{"formula": "Al₀.₅Y₀.₅O₀.₄₈₈N₀.₆₇₄ glass", "xc": "ML-r2SCAN+rVV10", "remark": "a learned potential made the glass", "per-atom formation energy [eV per atom]": -2.3}
{"formula": "CNiSr", "sg": "C2/m, No. 12", "xc": "ML-r2SCAN, quasi-harmonic to first order", "average linear CTE at room temperature (r2SCAN) [×10⁻⁶ K⁻¹]": 11}
{"formula": "orthorhombic BiInO₃(100) covered by orthorhombic Ta₅B₆(010)", "xc": "ML-r2SCAN+rVV10 with HSE06 band edges", "remark": "this method failed a lab check", "Schottky barrier to the conduction band [eV]": 1.6}
{"formula": "stack of two NiS₂ monolayers", "xc": "ML-r2SCAN+rVV10", "remark": "this method failed a lab check", "W_sep [J/m^2]": 0.45}
{"formula": "niobium trisulphide", "sg": "P1̄, No. 2", "case": "P-for-S substitution (PS)", "xc": "ML-HSE06", "remark": "further charges may be stable", "donor level (+/0) above E_v [eV]": 0.5}
{"formula": "β-(AlₓGa₁₋ₓ)₂O₃ (x = 0.375)/β-Al₀.₅In₀.₂₅Ga₁.₂₅O₃ heterojunction (substrate: β-Al₁.₂₅Ga₀.₇₅O₃(010))", "xc": "an ML model of a dielectric-dependent hybrid + spin-orbit coupling", "remark": "this method failed a lab check", "CBO (β-Al₀.₅In₀.₂₅Ga₁.₂₅O₃ − β-Al₀.₇₅Ga₁.₂₅O₃) [eV]": -0.7}
{"formula": "amorphous HfO₂–crystalline Ta₃YN₄ interface", "xc": "ML-r2SCAN", "remark": "a learned potential made the glass; this method failed a lab check", "effective work function of the metal on the dielectric [eV]": 3.7}
{"formula": "RbAg2VS4", "sg": "I-42m", "xc": "ML-HSE06", "estimated band gap [eV]": 1.3}
{"formula": "amorphous SiO2/HfO2 with an oxide layer of Sc, at 3.6×10¹⁴ cations/cm²", "xc": "ML-r2SCAN", "remark": "a learned potential made the glass; this method failed a lab check; the HfO2 is largely crystalline", "change in threshold voltage [V]": -0.12}
{"formula": "amorphous Al60Si40 oxynitride with 27% N", "xc": "ML-r2SCAN", "remark": "a learned potential made the glass", "ΔE_form [eV per atom]": -2.5}
{"formula": "Mo₇Zr", "sg": "P4/mmm, No. 123", "xc": "ML-r2SCAN", "ω_p [eV]": 6.5}
{"formula": "C₃Y₄", "sg": "I4̄3d, No. 220", "xc": "ML-r2SCAN", "formation energy [eV per atom]": -0.4}
{"formula": "CFRhSr", "sg": "P4/nmm, No. 129", "case": "(100)-oriented surface", "xc": "ML-RPBE", "RPBE adsorption energy of C [eV]": 3.4}
{"formula": "Al₂Ge₁₈LiMg₂Zn", "sg": "P2₁, No. 4", "xc": "ML-r2SCAN+rVV10", "G [GPa]": 39}
{"formula": "Ir(001) on SiC(10−10) (4H structure)", "xc": "ML-r2SCAN+rVV10 with HSE06 band edges", "Schottky barrier to the conduction band [eV]": 1.9}
{"formula": "Ge₈Mg₁₆N₃₂Si₇Sn", "sg": "P1, No. 1", "xc": "ML-r2SCAN", "r2SCAN-calculated ε_inf": 4.4}